{"compound": "NdCoAl3", "space_group": "No. 107", "method": "ML-DFT (r2SCAN)", "mean interband ε″ (800–2500 nm)": 37.0}
{"compound": "YCoRh2B", "space_group": "P4/mmm", "method": "ML-DFT (r2SCAN)", "mean interband ε″ (800–2500 nm)": 18.6}
{"compound": "Mg9B2Mo6Pt6", "space_group": "No. 13", "method": "ML-DFT (r2SCAN)", "mean interband ε″ (800–2500 nm)": 41.2}
{"compound": "Sr4YbNb3O12", "space_group": "No. 229", "method": "ML-DFT (r2SCAN)", "mean interband ε″ (800–2500 nm)": 3.1}
{"compound": "Sr2Rh3ZnBi4", "space_group": "No. 115", "method": "ML-r2SCAN+rVV10", "mean interband ε″ (800–2500 nm)": 27.9}
{"compound": "Mn3CuAu2Zn3", "space_group": "P4/nmm", "method": "ML-DFT (r2SCAN)", "mean interband ε″ (800–2500 nm)": 38.7}
{"compound": "SrTi2Sb3", "space_group": "No. 67", "method": "ML-DFT (r2SCAN)", "mean interband ε″ (800–2500 nm)": 19.2}
{"compound": "Ta5Nb5Hf2", "space_group": "No. 12", "method": "ML-DFT (r2SCAN)", "mean interband ε″ (800–2500 nm)": 46.3}